{"formula": "Pm2InSe (promethium indium selenide)", "sg": "P4/m", "xc": "ML-HSE06", "remark": "4f levels left out", "predicted bandgap energy [eV]": 0.00}